# Estimates from a network trained on simulations for known or invented materials

At the ML-HSE06+SOC level, an In0.875Ga0.125As/Al0.25Ga0.75As0.25Sb0.75 heterostructure, (110) orientation, at the in-plane lattice constant of InAs (remark: this method failed a lab check) shows a VBM of In0.875Ga0.125As relative to Al0.25Ga0.75As0.25Sb0.75 of -0.42 eV.

According to ML-HSE06+SOC, a Si0.96875Ge0.03125/Si0.875Ge0.125 heterostructure, (001) orientation, at the in-plane lattice constant of Si0.25Ge0.75 (remark: this method failed a lab check) has a VBM of Si0.96875Ge0.03125 relative to Si0.875Ge0.125 of -0.05 eV.

At the ML-HSE06+SOC level, a Zn0.5Mg0.5S0.375Se0.625/Al0.875Ga0.125As heterostructure, (001) orientation, at the in-plane lattice constant of GaAs0.875Sb0.125 (remark: this method failed a lab check) shows a VBM of Zn0.5Mg0.5S0.375Se0.625 relative to Al0.875Ga0.125As of -1.21 eV.

According to ML-HSE06+SOC, a Si0.6875Ge0.1875Sn0.125/Si0.71875Ge0.28125 heterostructure, (001) orientation, at the in-plane lattice constant of Si0.25Ge0.75 (remark: this method failed a lab check) has a VBM of Si0.6875Ge0.1875Sn0.125 relative to Si0.71875Ge0.28125 of 0.12 eV.

According to ML-HSE06+SOC, a Cd0.0625Mg0.9375Se/Hg0.625Cd0.375S0.875Te0.125 heterostructure, (001) orientation, at the in-plane lattice constant of InP (remark: this method failed a lab check) has a VBM of Cd0.0625Mg0.9375Se relative to Hg0.625Cd0.375S0.875Te0.125 of -0.90 eV.

According to ML-HSE06+SOC, a GaAs0.875P0.125/GaAs heterostructure, (001) orientation, at the in-plane lattice constant of GaSb (remark: this method failed a lab check) has a VBM of GaAs0.875P0.125 relative to GaAs of -0.01 eV.

At the ML-HSE06+SOC level, an AlAs0.625P0.375/InP heterostructure, (001) orientation, at the in-plane lattice constant of AlAs0.875Sb0.125 (remark: this method failed a lab check) shows a VBM of AlAs0.625P0.375 relative to InP of -0.24 eV.

At the ML-HSE06+SOC level, an InAs0.1875P0.3125Sb0.5/In0.875Ga0.125As0.875Sb0.125 heterostructure, (001) orientation, at the in-plane lattice constant of GaSb (remark: this method failed a lab check) shows a VBM of InAs0.1875P0.3125Sb0.5 relative to In0.875Ga0.125As0.875Sb0.125 of 0.24 eV.

At the ML-HSE06+SOC level, In0.0625Ga0.9375P/Zn0.625Mg0.375S on ZnS(001) (remark: this method failed a lab check) shows a VBM of In0.0625Ga0.9375P relative to Zn0.625Mg0.375S of 1.46 eV.

At the ML-HSE06+SOC level, a Si0.09375Ge0.90625/In0.25Al0.1875Ga0.5625P heterostructure, (110) orientation, at the in-plane lattice constant of GaAs (remark: this method failed a lab check) shows a VBM of Si0.09375Ge0.90625 relative to In0.25Al0.1875Ga0.5625P of 1.05 eV.

At the ML-HSE06+SOC level, a Zn0.75Mg0.25Se/Si0.34375Ge0.65625 heterostructure, (001) orientation, at the in-plane lattice constant of Si0.5Ge0.5 (remark: this method failed a lab check) shows a VBM of Zn0.75Mg0.25Se relative to Si0.34375Ge0.65625 of -1.37 eV.

According to ML-HSE06+SOC, an In0.375Al0.625As/In0.4375Ga0.5625As heterostructure, (001) orientation, at the in-plane lattice constant of InP (remark: this method failed a lab check) has a VBM of In0.375Al0.625As relative to In0.4375Ga0.5625As of -0.31 eV.

At the ML-HSE06+SOC level, a GaP/AlAs heterostructure, (001) orientation, at the in-plane lattice constant of Al0.1875Ga0.8125P (remark: this method failed a lab check) shows a VBM of GaP relative to AlAs of -0.11 eV.

At the ML-HSE06+SOC level, ZnS0.625Te0.375/Si0.21875Ge0.65625Sn0.125 on Si0.5Ge0.5(110) (remark: this method failed a lab check) shows a VBM of ZnS0.625Te0.375 relative to Si0.21875Ge0.65625Sn0.125 of -1.25 eV.

At the ML-HSE06+SOC level, an In0.4375Ga0.5625As/In0.5Al0.5As0.0625P0.9375 heterostructure, (001) orientation, at the in-plane lattice constant of InP (remark: this method failed a lab check) shows a VBM of In0.4375Ga0.5625As relative to In0.5Al0.5As0.0625P0.9375 of 0.53 eV.

At the ML-HSE06+SOC level, Ge/Zn0.875Cd0.125S0.1875Se0.8125 on Si0.25Ge0.75(001) (remark: this method failed a lab check) shows a VBM of Ge relative to Zn0.875Cd0.125S0.1875Se0.8125 of 1.53 eV.

At the ML-HSE06+SOC level, a Hg0.3125Cd0.25Mg0.4375S/Cd0.4375Mg0.5625S0.875Te0.125 heterostructure, (001) orientation, at the in-plane lattice constant of Cd0.4375Mg0.5625S (remark: this method failed a lab check) shows a VBM of Hg0.3125Cd0.25Mg0.4375S relative to Cd0.4375Mg0.5625S0.875Te0.125 of -0.31 eV.

According to ML-HSE06+SOC, an In0.0625Al0.625Ga0.3125As0.9375P0.0625/In0.5Al0.5P heterostructure, (001) orientation, at the in-plane lattice constant of GaAs (remark: this method failed a lab check) has a VBM of In0.0625Al0.625Ga0.3125As0.9375P0.0625 relative to In0.5Al0.5P of 0.43 eV.

At the ML-HSE06+SOC level, an InP/MgS0.25Se0.75 heterostructure, (001) orientation, at the in-plane lattice constant of InP (remark: this method failed a lab check) shows a VBM of InP relative to MgS0.25Se0.75 of 1.40 eV.

According to ML-HSE06+SOC, Ge/Al0.125Ga0.875P on GaAs(110) (remark: this method failed a lab check) has a VBM of Ge relative to Al0.125Ga0.875P of 0.99 eV.

According to ML-HSE06+SOC, HgSe/In0.625Ga0.375As0.5Sb0.5 on GaSb(001) (remark: this method failed a lab check) has a VBM of HgSe relative to In0.625Ga0.375As0.5Sb0.5 of -0.52 eV.

At the ML-HSE06+SOC level, an AlSb/In0.625Ga0.375As0.5Sb0.5 heterostructure, (110) orientation, at the in-plane lattice constant of GaAs (remark: this method failed a lab check) shows a VBM of AlSb relative to In0.625Ga0.375As0.5Sb0.5 of -0.17 eV.

According to ML-HSE06+SOC, an In0.0625Ga0.9375As/Al0.125Ga0.875As0.75P0.25 heterostructure, (110) orientation, at the in-plane lattice constant of Ge (remark: this method failed a lab check) has a VBM of In0.0625Ga0.9375As relative to Al0.125Ga0.875As0.75P0.25 of 0.19 eV.

According to ML-HSE06+SOC, an Al0.875Ga0.125Sb/In0.1875Al0.8125As0.25Sb0.75 heterostructure, (001) orientation, at the in-plane lattice constant of GaSb (remark: this method failed a lab check) has a VBM of Al0.875Ga0.125Sb relative to In0.1875Al0.8125As0.25Sb0.75 of 0.10 eV.

At the ML-HSE06+SOC level, an In0.3125Ga0.6875As/In0.5Al0.3125Ga0.1875Sb heterostructure, (110) orientation, at the in-plane lattice constant of InP (remark: this method failed a lab check) shows a VBM of In0.3125Ga0.6875As relative to In0.5Al0.3125Ga0.1875Sb of -0.86 eV.

At the ML-HSE06+SOC level, a Si0.09375Ge0.90625/Si0.3125Ge0.6875 heterostructure, (110) orientation, at the in-plane lattice constant of Ge (remark: this method failed a lab check) shows a VBM of Si0.09375Ge0.90625 relative to Si0.3125Ge0.6875 of 0.14 eV.

At the ML-HSE06+SOC level, an Al0.8125Ga0.1875P/AlAs0.8125P0.1875 heterostructure, (001) orientation, at the in-plane lattice constant of GaP (remark: this method failed a lab check) shows a VBM of Al0.8125Ga0.1875P relative to AlAs0.8125P0.1875 of -0.50 eV.

According to ML-HSE06+SOC, an InAs0.3125P0.6875/In0.75Al0.25As heterostructure, (110) orientation, at the in-plane lattice constant of In0.5625Ga0.4375As (remark: this method failed a lab check) has a VBM of InAs0.3125P0.6875 relative to In0.75Al0.25As of -0.18 eV.

At the ML-HSE06+SOC level, an AlAs/In0.875Ga0.125As heterostructure, (001) orientation, at the in-plane lattice constant of AlP (remark: this method failed a lab check) shows a VBM of AlAs relative to In0.875Ga0.125As of -0.88 eV.

According to ML-HSE06+SOC, In0.375Al0.375Ga0.25As/In0.1875Al0.8125As0.375P0.3125Sb0.3125 on GaAs0.625Sb0.375(001) (remark: this method failed a lab check) has a VBM of In0.375Al0.375Ga0.25As relative to In0.1875Al0.8125As0.375P0.3125Sb0.3125 of -0.09 eV.

At the ML-HSE06+SOC level, a Zn0.5Mg0.5S0.625Se0.375/Al0.375Ga0.625As heterostructure, (001) orientation, at the in-plane lattice constant of GaAs0.9375Sb0.0625 (remark: this method failed a lab check) shows a VBM of Zn0.5Mg0.5S0.625Se0.375 relative to Al0.375Ga0.625As of -1.55 eV.

At the ML-HSE06+SOC level, In0.8125Ga0.1875As/In0.25Al0.625Ga0.125As0.3125Sb0.6875 on GaSb(001) (remark: this method failed a lab check) shows a VBM of In0.8125Ga0.1875As relative to In0.25Al0.625Ga0.125As0.3125Sb0.6875 of -0.14 eV.